ML estimates for real and hypothetical materials (not first-principles results)

[ML-DFT (r2SCAN)] Zn3Ir2Ag in Cmmm: imaginary part of the dielectric function at 633 nm = 21.0
[ML-DFT (r2SCAN)] CuScPb in F-43m: imaginary part of the dielectric function at 633 nm = 27.7